Surrogate-model predictions

hexagonal La2O3, W substituting for La directly beside the N_O substitutional defect by ML-predicted HSE06 → binding energy (positive if they attract) (N_O(-1) + W_La(-2) → N_O–W_La(-3)) 0.43 eV
CuAu-I ordered InGaAs2 (P-4m2), substitutional Zr on the In site adjacent to the Mo_Ga substitutional defect, an ordered alloy by estimated HSE06 → fixed-charge binding energy (q = +1) 0.06 eV
monoclinic ZrO2 (P21/c), As_O-Cu_i pair by surrogate HSE06 → binding energy associated with As_O(+4) + Cu_i(+2) → As_O–Cu_i(+6) -0.58 eV
tetragonal SrTiO3 (I4/mcm), Te-on-O substitution as a nearest neighbour of a single Hf atom replacing Sr by estimated HSE06 → energy gain upon Hf_Sr(+2) + Te_O(+6) → Hf_Sr–Te_O(+8) 0.04 eV
wurtzite AlN (P63mc), O at a site normally held by N and interstitial Co on neighbouring sites by estimated HSE06 → energy gain upon O_N(+1) + Co_i(+1) → O_N–Co_i(+2) -0.69 eV
cubic Y2O3 (Ia-3), Ca-on-Y substitution adjacent to one Fe atom in an interstitial position by ML-HSE06 → stabilization energy of the pair in Ca_Y(-1) + Fe_i(+2) → Ca_Y–Fe_i(+1) 0.93 eV
β-Ga2O3, B on Ga's site next to S on O's site by estimated HSE06 → binding energy (positive if they attract) (Fermi level at the conduction band's bottom) 0.69 eV
diamond cubic Si, Ta occupying one Si site as a nearest neighbour of one Ru atom in place of a host Si atom by surrogate HSE06 → complex binding energy, Ru_Si(0) + Ta_Si(+1) → Ru_Si–Ta_Si(+1) 0.72 eV
rutile TiO2, N_O substitutional defect and a single La atom replacing Ti side by side by ML-predicted HSE06 → binding energy (positive if they attract) (between neutral defects) 1.27 eV
α-Al2O3, Sn at a site normally held by Al and the Sn_Al substitutional defect side by side by ML-HSE06 → binding energy at E_F = the valence band's top -0.47 eV
c-In2O3, B substituting for In and substitutional Se on the O site side by side by estimated HSE06 → binding energy (positive if they attract) (between neutral defects) 1.11 eV
rhombohedral perovskite LaAlO3, nearest-neighbour pair of the Lu_La substitutional defect and the La monovacancy by ML-predicted HSE06 → binding energy with pair and constituents neutral 0.2 eV